amorphous Nb59Hf41 oxide by ML-r2SCAN+rVV10 (remark: a learned potential made the glass) => ρ 6.1 g/cm3
ZnAlAsS (Pmm2, orthorhombic) by ML-r2SCAN => compression modulus 74 GPa
β-Al$_{0.5}$In$_{0.25}$Ga$_{1.25}$O$_3$–β-Al$_x$In$_{1-x}$GaO$_3$ (x = 0.5) heterointerface, strained to β-Al$_{0.25}$In$_{0.25}$Ga$_{1.5}$O$_3$ (001) by an ML model of a dielectric-dependent hybrid with spin–orbit coupling (remark: this method failed a lab check) => conduction band step from β-Al$_{0.5}$In$_{0.25}$Ga$_{1.25}$O$_3$ to β-Al$_{0.5}$In$_{0.5}$GaO$_3$ -0.2 eV
SrZn$_2$(AsO$_4$)$_2$ (P2$_1$/c, monoclinic), B-for-As substitution (BAs) by ML-r2SCAN with HSE06 band edges (remark: further charges may be stable) => (0/1-) level relative to the valence band maximum 2.3 eV
HgCdO$_2$ (R$\bar{3}$m, rhombohedral), Cl-for-O substitution (ClO) by ML-r2SCAN with HSE06 band edges (remark: further charges may be stable) => (1+/0) level relative to the valence band maximum 1.8 eV
NaTaWN4 (Pmn21), (010) surface by ML-r2SCAN => valence band maximum below the vacuum level 5.1 eV
Sr$_{23}$CrSb$_8$(BO$_3$)$_8$(11$\bar{2}$2) surface (P$\bar{6}$m2, hexagonal) by ML-r2SCAN => specific surface energy 0.9 J m-2
monolayer ZrSe2 on PdTe2 by ML-r2SCAN+rVV10 => rigid work of separation 0.3 J m-2
Cd$_4$Si$_7$Se$_{16}$S$_2$ (Cc, monoclinic) by ML-HSE06 => estimated energy gap 2.9 eV
KSi$_{25}$N$_3$ (P3m1, trigonal) by ML-r2SCAN => shear modulus of elasticity 54 GPa
Zn7Ga (Fm-3m) by ML-r2SCAN => heat of formation 0.1 eV atom⁻¹
TaRu$_5$Co$_4$(105) surface (P4/mmm, tetragonal) by ML-r2SCAN => ΔE_CO* (r2SCAN) -2.3 eV
amorphous As19Ge25Se31Te25 by ML-r2SCAN+D3 (remark: a learned potential made the glass) => estimated band gap (tail states excluded) 1.2 eV
orthorhombic CaZrO$_3$ (010) with a cubic HoTl (110) overlayer, fit 2 by ML-r2SCAN+rVV10 with HSE06 band edges (remark: this method failed a lab check; 4f levels left out) => electron injection barrier 0.9 eV
Au (001) coating on CaO (001) by ML-r2SCAN+rVV10 with HSE06 band edges => electron injection barrier 3.4 eV
amorphous Si41C33Na15N11 at 2.341 g/cm³ by ML-r2SCAN (remark: a learned potential made the glass) => static dielectric constant ε$_0$ 10
NaGaSe$_2$(001) surface (I4/mcm, tetragonal), from the bulk band edges by ML-HSE06 => valence band maximum below the vacuum level 4.8 eV
amorphous Si44Mo34Pt22 oxynitride with 31% N by ML-r2SCAN (remark: a learned potential made the glass) => static dielectric constant ε$_0$ 11
Ca$_4$La$_2$Zn$_{15}$CuRh$_2$ (I4mm, tetragonal) by ML-r2SCAN => plasma energy 3.3 eV
Ca$_7$Mg$_3$SiPdRh$_6$ (P4/mbm, tetragonal) by ML-PBEsol => heat of formation -0.4 eV atom⁻¹
Ni$_2$Mo$_3$O$_8$ (R$\bar{3}$m, rhombohedral) by ML-r2SCAN+U => heat of formation -1.7 eV atom⁻¹
Al0.5Ga0.5N/In0.375Al0.625N on InN(0001) by ML-HSE06 with spin–orbit coupling (remark: this method failed a lab check) => conduction band step from Al$_{0.5}$Ga$_{0.5}$N to In$_{0.375}$Al$_{0.625}$N -0.5 eV
Bi2FeTiO6 (P21/c) by ML-HSE06 => high-frequency dielectric constant ε$_∞$ 6.4
Ir (111) coating on Ca-terminated CaTiO$_3$ (010) by ML-r2SCAN+rVV10 (remark: this method failed a lab check) => interfacial cleavage energy 1.1 J m-2